Approximate values: calculated results with some random noise added.

In the approximate DFT-HSE06 description of a defect pair of a substitutional gallium dopant and an interstitial manganese atom in diamond cubic Si, the (+/0) defect level above the top of the valence band is 1.08 eV.
With exchange and correlation described by approximate DFT-HSE06, the (2+/+) defect level above the top of the valence band for a defect pair of nitrogen at the oxygen position and silicon at the scandium position in C-type Sc2O3 is 2.2 eV.
For reference, the approximate DFT-HSE06 (3+/-) defect level above the top of the valence band for In on Sn's site next to N on O's site in rutile SnO2 (P42/mnm) is 1.52 eV.
The approximate DFT-HSE06 data give the (-/2-) defect level above the top of the valence band for a defect pair of carbon at the nitrogen position and carbon at the nitrogen position in wurtzite AlN (P63mc) as about 2.55 eV.
With the approximate PBE0 functional, the (2+/0) defect level above the top of the valence band for a defect pair of fluorine at the oxygen position and fluorine at the oxygen position in MgO (Fm-3m) works out to 6.5 eV.
Question: For a defect pair of lithium at the zinc position and nitrogen at the oxygen position in ZnGaInO4 (P2/m, chemically ordered alloy) (remark: the host may rearrange around Li_Zn–N_O(+6); Li_Zn–N_O(+6) may not be converged; Li_Zn–N_O(+4) has rearranged away from the named sites; Li_Zn–N_O(+4) may not be converged), what is the (6+/4+) defect level above the top of the valence band in approximate DFT-r2SCAN? Answer: about -1.32 eV.
System: N on O's site next to N on O's site in wurtzite ZnO (P63mc); functional: approximate DFT-r2SCAN; (-/2-) defect level above the top of the valence band: 1.76 eV.
In this work, the (2-/3-) defect level above the top of the valence band for a defect pair of germanium at the silicon position and a nitrogen monovacancy in beta-Si3N4 (P63/m) at the approximate DFT-r2SCAN level is about 4.18 eV.
Approximate DFT-HSE06 puts the (+/-) defect level above the top of the valence band for a defect pair of fluorine at the nitrogen position and manganese at the gallium position in wurtzite GaN (P63mc) at about 3.21 eV.
Within approximate DFT-HSE06, the (+/0) defect level above the top of the valence band for a defect pair of yttrium at the hafnium position and yttrium at the zirconium position in ordered Hf0.5Zr0.5O2 (Pc, chemically ordered alloy) (remark: the host may rearrange around Y_Hf–Y_Zr(+1)) comes to 0.2 eV.
With approximate PBE0, the (+/0) defect level above the top of the valence band for Hf on Zr's site next to Ta on Zr's site in monoclinic ZrO2 (P21/c) is 5.1 eV.
With the approximate DFT-HSE06 functional, the (+/-) defect level above the top of the valence band for a defect pair of nitrogen at the oxygen position and an oxygen monovacancy in θ-Al2O3 works out to about 4.03 eV.
Estimated (2-/3-) defect level above the top of the valence band for Na on Ca's site next to a vacancy of Ca in CaF2 (Fm-3m) (remark: Na_Ca–v_Ca(-3) may not be converged) (approximate PBE0): about 3.0 eV.
Here the (2+/+) defect level above the top of the valence band for a defect pair of carbon at the nitrogen position and fluorine at the nitrogen position in α-GaN is given by approximate DFT-r2SCAN as -0.67 eV.
[approximate DFT-HSE06] The (+/0) defect level above the top of the valence band for As on Si's site next to P on Si's site in diamond cubic Si (Fd-3m) is about 0.64 eV.
For a defect pair of hafnium at the zirconium position and niobium at the zirconium position in m-ZrO2, the approximate PBE0 acceptor ionization energy (0/-) is 4.96 eV.
We consider a defect pair of carbon at the nitrogen position and an interstitial hydrogen atom in wurtzite AlN, for which the approximate DFT-r2SCAN (0/2-) defect level above the top of the valence band is 4.1 eV.
Approximate PBE0 | a defect pair of sulfur at the oxygen position and an interstitial fluorine atom in monoclinic HfO2 (P21/c) (remark: S_O–F_i can rearrange into a lower defect) | (+/-) defect level above the top of the valence band | 2.82 eV
